Machine-learning estimates, not calculations

| compound | functional | remark | ideal work of separation [J/m2] |
|---|---|---|---|
| cubic Co₂MnSi(110)/rhombohedral CdCN₂(01-12) interface | ML-estimated r2SCAN+rVV10 | this method failed a lab check: work of separation | 0.95 |
| hexagonal NiAs(10-11)/rhombohedral LiPb(10-11) interface | ML-estimated r2SCAN+rVV10 | - | 1.81 |
| cubic GeTe(100)/brownmillerite Ba₂In₂O₅(100) interface | ML-estimated r2SCAN+rVV10 | - | 1.57 |
| Fm-3m Ac(110) on P41212 SiO2(100) | ML-estimated r2SCAN+rVV10 | this method failed a lab check: work of separation | 2.92 |
| V₂C(110) covered by Y(0001) | ML-estimated r2SCAN+rVV10 | this method has passed no lab check, and failed one on pairs that react | 3.2 |
| Mo₂B(101) covered by Pt(111) | ML-estimated r2SCAN+rVV10 | this method has passed no lab check, and failed one on pairs that react | 4.94 |
| tetragonal Sn(101)/triclinic HfZrO₄(110) [baddeleyite (110)] interface | ML-estimated r2SCAN+rVV10 | this method failed a lab check: work of separation | 0.68 |
| Fm-3m Al(110) on Fm-3m CeO2(110) | ML-estimated r2SCAN+rVV10 | this method failed a lab check: work of separation | 2.49 |
| Fm-3m CaO(100) on P3121 GeO2(01-11) | ML-estimated r2SCAN+rVV10 | - | 1.29 |
| fluorite CaF₂(111)/orthorhombic SrCO₃(100) interface | ML-estimated r2SCAN+rVV10 | - | 0.54 |
| C15 YRh₂(100)/defect chalcopyrite ZnAl₂Se₄(001) interface | ML-estimated r2SCAN+rVV10 | this method failed a lab check: work of separation | 2.29 |
| orthorhombic Y₃Ge₅(001)/hexagonal WSe₂(0001) interface | ML-estimated r2SCAN+rVV10 | this method failed a lab check: work of separation | 0.36 |
| rhombohedral NiS(02-21)/orthorhombic ScGe₂(010) interface | ML-estimated r2SCAN+rVV10 | - | 2.33 |
| Fm-3m TaC(100) on Fm-3m TbAs(100) | ML-estimated r2SCAN+rVV10 | - | 1.12 |
| C2/m Ga2O3(100) on Fm-3m RbH(100) | ML-estimated r2SCAN+rVV10 | - | 0.67 |
| orthorhombic Pd₂B(110)/tetragonal TiH₂(112) interface | ML-estimated r2SCAN+rVV10 | - | 2.41 |
| cubic NiMnSb(100)/tetragonal InGaAs₂(100) [zincblende (110)] interface | ML-estimated r2SCAN+rVV10 | this method failed a lab check: work of separation | 1.87 |
| cubic LaP(100)/rhombohedral KNdS₂(10-14) interface | ML-estimated r2SCAN+rVV10 | - | 1.11 |
| orthorhombic HfSi(110)/monoclinic Zn₂V₂O₇(021) interface | ML-estimated r2SCAN+rVV10 | this method failed a lab check: work of separation | 1.79 |
| Cu3Au-type PaIr₃(110)/hexagonal ZnS(10-10) interface | ML-estimated r2SCAN+rVV10 | this method failed a lab check: work of separation | 2 |
| I4/mmm TiAl3(112) on R-3m Y2C(10-14) | ML-estimated r2SCAN+rVV10 | - | 2.2 |
| P4/nmm LaOBr(001) on P63/mmc MoS2(0001) | ML-estimated r2SCAN+rVV10 | - | 0.23 |
| tetragonal Sn(110)/rhombohedral KHoS₂(10-14) interface | ML-estimated r2SCAN+rVV10 | this method failed a lab check: work of separation | 0.57 |
| P-AuBr(001)/antiperovskite Sr₃BiN(110) interface | ML-estimated r2SCAN+rVV10 | - | 0.87 |